Estimates for ideal, clean interfaces

P63/mmc Ti2AlC(0001) on Pm-3n Nb3Te(110) by ML-predicted r²SCAN+rVV10 → ideal work of separation (W_sep) 3.96 J/m²
barium zirconate (110) with a Nb₃B₂ (100) overlayer by ML-predicted r²SCAN+rVV10 (remark: this method failed a lab check: work of separation) → ideal work of separation (W_sep) 1.98 J/m²
Nb₃Au (100) with a NbGa₃ (001) overlayer by ML-predicted r²SCAN+rVV10 → ideal work of separation (W_sep) 3.83 J/m²
barium hexafluorotitanate (112̄0) with a tetragonal germanium dioxide (110) overlayer by ML-predicted r²SCAN+rVV10 → ideal work of separation (W_sep) 1 J/m²
R-3c AlF3(10-14) on Fd-3m Ge(110) by ML-predicted r²SCAN+rVV10 → ideal work of separation (W_sep) 0.5 J/m²
Ca₄Sb₂O (001) with a hafnium germanate (001) overlayer by ML-predicted r²SCAN+rVV10 → ideal work of separation (W_sep) 0.68 J/m²
R-3m B6O(0001) on P42/mnm TiO2(101) by ML-predicted r²SCAN+rVV10 → ideal work of separation (W_sep) 3.23 J/m²
barium triselenide (100) with an iron (110) overlayer by ML-predicted r²SCAN+rVV10 (remark: this method failed a lab check: work of separation) → ideal work of separation (W_sep) 2.34 J/m²
cesium (111) with a zirconium (0001) overlayer by ML-predicted r²SCAN+rVV10 → ideal work of separation (W_sep) 0.7 J/m²
CaPdF₆ (011̄2) with a barium magnesium niobate (0001) overlayer by ML-predicted r²SCAN+rVV10 → ideal work of separation (W_sep) 1.07 J/m²
cadmium silicon arsenide (101) with a BaNb₄O₆ (001) overlayer by ML-predicted r²SCAN+rVV10 (remark: this method failed a lab check: work of separation) → ideal work of separation (W_sep) 0.61 J/m²
cubic carbon (100) with a dinickel boride (101) overlayer by ML-predicted r²SCAN+rVV10 (remark: this method failed a lab check: work of separation) → ideal work of separation (W_sep) 4.16 J/m²
Fm-3m SrS(100) on I-4 Cu2ZnGeTe4(001) by ML-predicted r²SCAN+rVV10 → ideal work of separation (W_sep) 0.7 J/m²
Aem2 Ta3S2(010) on Fddd Sc2Se3(001) by ML-predicted r²SCAN+rVV10 (remark: this method failed a lab check: work of separation) → ideal work of separation (W_sep) 0.35 J/m²
HoRh (110) with a ZrW₂ (110) overlayer by ML-predicted r²SCAN+rVV10 → ideal work of separation (W_sep) 3.68 J/m²
Fm-3m Co2FeAl(100) on Fd-3m C(100) by ML-predicted r²SCAN+rVV10 (remark: this method failed a lab check: work of separation) → ideal work of separation (W_sep) 5.8 J/m²